{"compound": "Al₂TiO₅(010)/NiGe(001) interface, coincidence cell 3", "method": "ML-r²SCAN+rVV10", "remark": "this method failed a lab check", "ideal work of separation [J/m²]": 0.9}